Machine-learning estimates for materials that may not exist (not calculations).

ML-r2SCAN run on tetragonal ScClWRh in P4mm finished: minimum plasma frequency = 1.5 eV
ML-r2SCAN run on orthorhombic Ru4B3 in Pnma finished: minimum plasma frequency = 2.1 eV
ML-r2SCAN+rVV10 run on tetragonal TiTe4 in P4/mcc finished: minimum plasma frequency = 1.5 eV
ML-r2SCAN run on Nb3MnGa in C2/m finished: minimum plasma frequency = 1.8 eV